# Surrogate-model predictions

[an ML model of a dielectric-dependent hybrid + spin-orbit coupling] junction between Ca₀.₅Ba₀.₅HfO₃ and KTaO₃ on SrHf₀.₂₅Ti₀.₇₅O₃(001) (remark: this method failed a lab check): electron barrier from the first layer into the second layer = -2.04 eV